ML estimates for materials that may not exist (not calculations).

Within ML-r2SCAN+rVV10, the Ta(110)/VC(110) (rock salt type) interface (remark: this method failed a lab check) is found to have a work of separation W_sep of 5.7 J m⁻². the Sr(001)/LaScO₃(001) (orthorhombic perovskite type) interface was studied in ML-r2SCAN+rVV10 (remark: this method failed a lab check), where its work of separation W_sep equals 0.9 J m⁻². Within ML-r2SCAN+rVV10, Na(110) on Ta-ended TaB2(0001) (aluminium diboride structure) (remark: this method failed a lab check) is found to have a work of separation W_sep of 1.5 J m⁻². the Pd(001)/PtSi(011) (MnP type) interface was studied in ML-r2SCAN+rVV10 (remark: this method failed a lab check), where its work of separation W_sep equals 3.8 J m⁻². Within ML-r2SCAN+rVV10, the Na(110)/Ga-terminated Ti₂GaC(0001) (211 MAX type) interface (remark: this method failed a lab check) is found to have a work of separation W_sep of 1.2 J m⁻². the Ir(001)/V-terminated V₂AlC(0001) (211 MAX type) interface was studied in ML-r2SCAN+rVV10 (remark: this method failed a lab check), where its work of separation W_sep equals 6.6 J m⁻². Within ML-r2SCAN+rVV10, the Ag(111)/Pd₂Si(101̄1) (Fe2P type) interface (remark: this method failed a lab check) is found to have a work of separation W_sep of 2.2 J m⁻². Within ML-r2SCAN+rVV10, the Co(0001)/CoSi₂(111) (fluorite type) interface (remark: this method failed a lab check) is found to have a work of separation W_sep of 3.9 J m⁻². the Al₃Sc(111)/Zr-terminated CaZrO₃(010) (orthorhombic perovskite type) interface was studied in ML-r2SCAN+rVV10 (remark: this method failed a lab check), where its work of separation W_sep equals 1.3 J m⁻². the Ru(0001)/BaWO₄(001) (scheelite type) interface was studied in ML-r2SCAN+rVV10 (remark: this method failed a lab check), where its work of separation W_sep equals 0.9 J m⁻². AgMg(110) on WSi2(101) (molybdenum disilicide structure) was studied in ML-r2SCAN+rVV10 (remark: this method failed a lab check), where its work of separation W_sep equals 2.3 J m⁻². the Sc(0001)/Mo-terminated Mo₂B(001) (CuAl2 type) interface was studied in ML-r2SCAN+rVV10 (remark: this method failed a lab check), where its work of separation W_sep equals 3.9 J m⁻². Sn(100) on MoSi-ended Mo3Si(001) (A15 structure) was studied in ML-r2SCAN+rVV10 (remark: this method failed a lab check), where its work of separation W_sep equals 2.4 J m⁻². Within ML-r2SCAN+rVV10, Nb(110) on RuO2(100) (rutile structure) (remark: this method failed a lab check) is found to have a work of separation W_sep of 5.4 J m⁻². the Ir(001)/Sr-terminated SrVO₃(001) (cubic perovskite type) interface was studied in ML-r2SCAN+rVV10 (remark: this method failed a lab check), where its work of separation W_sep equals 1.6 J m⁻². Within ML-r2SCAN+rVV10, the W(110)/Sr-terminated SrHfO₃(101) (orthorhombic perovskite type) interface (remark: this method failed a lab check) is found to have a work of separation W_sep of 1.2 J m⁻². CuZn(110) on YTaO4(010) (M′-fergusonite structure) was studied in ML-r2SCAN+rVV10 (remark: this method failed a lab check), where its work of separation W_sep equals 0.5 J m⁻². the Zr(0001)/Sr-terminated SrZrO₃(010) (orthorhombic perovskite type) interface was studied in ML-r2SCAN+rVV10 (remark: this method failed a lab check), where its work of separation W_sep equals 1.5 J m⁻². the Pd(111)/NiGe(111) (MnP type) interface was studied in ML-r2SCAN+rVV10 (remark: this method failed a lab check), where its work of separation W_sep equals 3.3 J m⁻². the Rh(111)/Na₂O(110) (antifluorite type) interface was studied in ML-r2SCAN+rVV10 (remark: this method failed a lab check), where its work of separation W_sep equals 1.2 J m⁻². Within ML-r2SCAN+rVV10, the Rh(001)/W₂C(111) (ζ-Fe2N type) interface (remark: this method failed a lab check) is found to have a work of separation W_sep of 4.7 J m⁻². Within ML-r2SCAN+rVV10, Pd(001) on HfN(110) (rock salt structure) (remark: this method failed a lab check) is found to have a work of separation W_sep of 4.2 J m⁻². Within ML-r2SCAN+rVV10, the K(110)/Si₂N₂O(010) (sinoite type) interface (remark: this method failed a lab check) is found to have a work of separation W_sep of 1.2 J m⁻². the RuAl(110)/Sr-terminated SrVO₃(001) (cubic perovskite type) interface was studied in ML-r2SCAN+rVV10 (remark: this method failed a lab check), where its work of separation W_sep equals 1.1 J m⁻².